formula & space group & method & result \\
\hline
CaSc3Sn2Au17 & P4/nmm & ML-r²SCAN & plasma frequency 4.27 eV \\
Sr2Au6Si & Fm-3m & ML-r²SCAN & plasma frequency 5.67 eV \\
NaLiTlPd3 & Pm & ML-r²SCAN & plasma frequency 4.56 eV \\
Cs35Au36 & Pmm2 & ML-r²SCAN & plasma frequency 1.27 eV \\
Nb2TiCo9 & P4/mmm & ML-r²SCAN & plasma frequency 3.79 eV \\
KLiCr30S48 & P2/m & ML-r²SCAN, from the Fermi surface & mean plasma frequency 0.79 eV \\
LaSnAu4 & P42/mnm & ML-r²SCAN & plasma frequency 3.98 eV \\
HfCuNi & P-62c & ML-r²SCAN & plasma frequency 3.01 eV \\
LiBa5Nb4O15 & R-3m & ML-r²SCAN & plasma frequency 1.43 eV \\
Ti2PtAg & Pmmm & ML-r²SCAN & plasma frequency 4.54 eV \\
Pt4Cu3Ga & I4/mmm & ML-r²SCAN & plasma frequency 5.76 eV \\
SrMo6Se4O4 & P1 & ML-r²SCAN & plasma frequency 0.73 eV \\
SrY2Ni4Ga2 & C2/m & ML-r²SCAN & plasma frequency 3.44 eV \\
CsBeCrTe3 & Cmcm & ML-r²SCAN+rVV10 & plasma frequency 0.88 eV \\
BaNi5Ge3 & Cmcm & ML-r²SCAN & plasma frequency 2.73 eV \\
Cu7ZnH12 & R-3 & ML-r²SCAN & plasma frequency 3.91 eV \\
Sc2Pd4Zn3 & C2/m & ML-r²SCAN & plasma frequency 4.24 eV \\
ErSc2As3Pt3 & F-43m & ML-r²SCAN & plasma frequency 1.68 eV \\
LaYNi2Ge2 & P-3m1 & ML-r²SCAN & plasma frequency 3.91 eV \\
Ce5Ge4P6Pt20 & Pnma & ML-r²SCAN & plasma frequency 1.85 eV \\
W2Re3C5 & P-6m2 & ML-r²SCAN & plasma frequency 3.79 eV \\
YSc5Ni2 & Cmcm & ML-r²SCAN & plasma frequency 1.86 eV \\
CaYNiSe3 & Cmcm & ML-r²SCAN & plasma frequency 1.32 eV \\
La4Fe4CoNiPt & C2/m & ML-r²SCAN & plasma frequency 1.92 eV \\